Machine-learning estimates for real and hypothetical materials

formula & space group & case & functional & remark & result \\
\hline
InCr5S8 & I-4m2, no. 119 & calculated at 300 K & ML-r²SCAN & - & 4ph percentage of the scattering rate of heat-carrying modes 5.35 \\
Ba3V2O8(0001)/RbHoO2(10-14) heterointerface & - & - & ML-r2SCAN+rVV10 with HSE06 band edges & 4f levels left out & band offset CBM(Ba3V2O8) − CBM(RbHoO2) -1.17 eV \\
TiW4As5 & R-3m & - & ML-r²SCAN & - & total magnetic moment per atom 0.000 μ_B/atom \\
Ti6Sb2P & P-42m, no. 111 & - & ML-r²SCAN & - & cohesive energy including spin-orbit coupling 4.76 eV per atom \\
In2SbTe & R-3m, no. 166 & - & ML-r²SCAN & - & figure of merit ρλ along the optimal transport axis 14.8 ×10⁻¹⁶ Ω m² \\
CoRhZnIn & F-43m, no. 216 & - & ML-r²SCAN & - & reflectivity at 633 nm 61.6 % \\
Y6CSe2As3 & C2/m, no. 12 & - & ML-r²SCAN & - & volume per atom 23.1 Å³/atom \\
BaZnPF & P4/nmm, no. 129 & C dopant on a P site, Δμ at the growth limit of lowest defect ΔH_f & ML-r2SCAN with HSE06 band edges & further charges may be stable & defect formation energy at the valence band maximum (q = -1) 3.63 eV \\
KAc(SO4)2 & P-1, no. 2 & - & ML-r2SCAN shifted to the HSE06 gap & - & lowest photon energy with direct absorption coefficient α_dir ≥ 10 μm⁻¹ 8.86 eV \\
LiInGeTe4 & I-4 & - & ML-r2SCAN+rVV10 & - & phonon contribution to the Helmholtz free energy (T = 600 K) -210 meV atom⁻¹ \\
Ag2BeGeSe4 & Pmn2_1, no. 31 & - & ML-r²SCAN & - & total magnetic moment per atom 0.000 μ_B/atom \\
Th5Se6S4I10 & P-1, no. 2 & (001) face, from the bulk band edges & ML-HSE06 & - & electron affinity χ 4.12 eV \\
Ga2CoCuPd2Rh2 & P2_1/c, no. 14 & - & ML-r²SCAN & - & wavelength of the reflectance dip 534 nm \\
PdHfIn4 & P4/mmm, no. 123 & - & ML-r²SCAN & - & Debye temperature (Θ_D) 234 K \\
scandium carbodiimide & C2/m, no. 12 & calculated at 300 K & ML-r²SCAN & - & percent of lattice heat conduction due to interband phonon tunneling 4.8 \\
K4AgF5 & I4, no. 79 & - & ML-r2SCAN shifted to the HSE06 gap & - & predicted onset–gap separation (E_onset − E_gap) 1.052 eV \\
selenium disulfide & C2, no. 5 & - & ML-r2SCAN + SOC & - & r²SCAN energy gap with spin-orbit interaction 1.72 eV \\
Ba2SnTe2O2 & P21/m & - & ML-r2SCAN+rVV10 & - & VB1–VB2 splitting 0.380 eV \\
Be2MgSe3 & Imm2 & Fe on Mg's site & ML-HSE06 & further charges may be stable & (1+/0) charge transition level below the CBM 2.91 eV \\
Co5Ge4As2 & R-3m & - & ML-r²SCAN & - & total magnetic moment per atom 0.001 μ_B/atom \\
TiN(001) bonded to polar orthorhombic hafnia-type ZrO2(210) & - & - & ML-r2SCAN+rVV10 & this method failed a lab check & interfacial work of adhesion (bounded above by 2γ of the metal) 1.28 J/m2 \\
Cu2ZnGeTe3S & Cm, no. 8 & interstitial H & ML-r2SCAN+rVV10, against HSE06's band edges & - & min(E_T − E_V, E_C − E_T) for the deepest defect level 0.148 eV \\
Im-3m Mo(111) on Ibam Na3AgO2(001) & - & - & ML-r2SCAN+rVV10 & - & shortest nearest-neighbour distance across the interface 1.96 Å \\
Mg(NH3)CO3 & Pna2_1, no. 33 & O self-interstitial & ML-DD-RSH-CAM & further charges may be stable & (1+/0) charge transition level below the CBM 6.92 eV \\